Estimated by a model fitted to DFT

According to ML-estimated HSE06, gallium substituting for carbon beside beryllium on the carbon site in diamond (C) (remark: shallow levels aren't counted) has a transition level below conduction band (+1/0) of 4.92 eV. At the ML-estimated HSE06 level, the Ti_Si substitutional defect and one Cu atom in an interstitial position side by side in hafnon (HfSiO4) (remark: shallow levels aren't counted) shows a +1/0 thermodynamic level below the CBM of 3.05 eV. According to estimated HSE06, F on N's site next to S on N's site in wurtzite GaN (remark: shallow levels aren't counted) has an energy of the +3/+1 transition below the conduction band bottom of 1.26 eV. At the ML-estimated HSE06 level, chlorine at an oxygen site next to a Ge_Mg substitution in MgO (space group Fm-3m) (remark: shallow levels aren't counted) shows a CBM-referenced depth of ε(+1/0) of 1.08 eV. According to estimated HSE06, the nearest-neighbour configuration of a single Cr interstitial and the Mn_i defect in c-Si (remark: shallow levels aren't counted) has a charge transition level (+2/+1) below the conduction band minimum of 0.77 eV. At the ML-predicted HSE06 level, a nearest-neighbor pair of a Mn_i interstitial and Sn on the Ti site in anatase TiO2 (remark: shallow levels aren't counted) shows a transition level below conduction band (+4/+3) of 1.96 eV. At the ML-HSE06 level, F substituting for O in the first coordination shell of substitutional C on the O site in hexagonal La2O3 (space group P-3m1) (remark: shallow levels aren't counted) shows a charge transition level (+5/+3) below the conduction band minimum of 2.56 eV. At the ML-predicted HSE06 level, one Co atom in an interstitial position in the first coordination shell of Se substituting for O in m-HfO2 (remark: shallow levels aren't counted) shows a ε(+8/+7) measured down from the conduction band edge of 5.62 eV. At the surrogate HSE06 level, C at a Hf site next to substitutional Zn on the Hf sublattice in Hf0.5Zr0.5O2 in hafnia's polar orthorhombic form, with Hf and Zr in alternate (001) planes (remark: shallow levels aren't counted) shows an energy of the 0/-1 transition below the conduction band bottom of 4.25 eV. At the ML-HSE06 level, substitutional Ti on the Al sublattice beside B substituting for Al in corundum (Al2O3) (remark: shallow levels aren't counted) shows a E_C − ε(+1/0) of 3.94 eV.